Approximate values: calculated results with some random noise added.

In approximate HSE06 hybrid DFT, the E_bind (isolated defects minus complex) for neutral defects associated with Sn on Hf's site next to Ta on Hf's site in monoclinic HfO2 (P21/c) is about 0.2 eV.
System: migration of the P interstitial in monoclinic gallium oxide (C2/m, β-phase, q=+3); functional: approximate r2SCAN meta-GGA; migration energy along [0 1 0]: about 1.83 eV.
Turning to the Re–vacancy pair moving on the Al sublattice in aluminum (remark: The lowest form has the vacancy as far from the guest as the definition allows, so they may repel, and be kept together only by the definition), the approximate r2SCAN meta-GGA Qd amounts to 3.2 eV.
The free energy of grain boundary segregation for Mo in Rh at 500 K, according to approximate r2SCAN meta-GGA, is about -0.21 eV.
This section concerns a Si–vacancy defect pair (Si_B–Vac_B) in hexagonal boron nitride, whose acceptor ionization energy (0/1−) in approximate HSE06 hybrid DFT is about 2.93 eV.
The approximate r2SCAN meta-GGA prediction for the unrelaxed work of separation of a TiZr/a-HfSiO4 gate stack (remark: a learned potential made the glass) is about 3.9 J/m².
The short answer is that the approximate r2SCAN+rVV10 with HSE06 band edges p-SBH for P63/mmc Ti2AlC(0001) on F-43m SiGe(110) (remark: this method failed a lab check: a barrier's change between two metals on one substrate) is 0.2 eV.
With the approximate r2SCAN meta-GGA functional, the E_mig for 3D diffusion for Be migration by the interstitial mechanism in BAs (F-43m, zinc-blende, charge +2) works out to 1.33 eV.
The approximate PBE0 prediction for the charge-state transition level (1−/2−) referenced to the VBM of W on Hf's site next to a vacancy of O in monoclinic HfO2 (P21/c) is 5.12 eV.
Evaluating the impurity segregation energy (interface minus bulk AlN) for Al- or Ga-site In at the AlN-on-GaN(0001) interface (2.85×10¹⁴ per cm²) with approximate HSE06 hybrid DFT gives about -0.1 eV.
This section concerns a Cd3Tl/a-ZrO2 gate stack (remark: a learned potential made the glass), whose unrelaxed work of separation in approximate r2SCAN meta-GGA is 0.98 J/m².
Note that the approximate HSE06 hybrid DFT E_bind (isolated defects minus complex) for neutral defects for a C–O defect pair (C_Ga–O_N) in gallium nitride is about 1.3 eV.
For a system consisting of Bi2Te3(0001) covered by LaSn3(111) (remark: this method failed a lab check: a barrier's change between two metals on one substrate), the approximate r2SCAN+rVV10 with HSE06 band edges p-SBH is about 0.3 eV.
Turning to the S–vacancy pair moving on the O sublattice in cubic YAG (Ia-3d, garnet, q=0) (remark: At the highest saddle the closed shell isn't the lowest electronic state), the approximate r2SCAN meta-GGA migration energy along [1 -1 -1] amounts to about 3.7 eV.
